A fitted model's guesses for materials that may not exist (not calculations)

Compound & Space group & System & Functional & E$_{vac}$ − E$_{CBM}$ [eV] \\
\hline
Ca$_2$Si (dicalcium silicide) & Pnma & (001)-oriented surface, from the bulk band edges & ML-HSE06 & 2.0 \\
BeNiP$_4$O$_{12}$ & C2/c & (001)-oriented surface, from the bulk band edges & ML-HSE06 & 4.5 \\